Estimated by a model fitted to DFT

Si, (N_{Si} + Ag_{Si}) complex by surrogate HSE06 hybrid DFT -> complex binding energy (isolated defects minus complex) for (Ag_{Si}–N_{Si})× formed from Ag_{Si}× + N_{Si}× 1.88 eV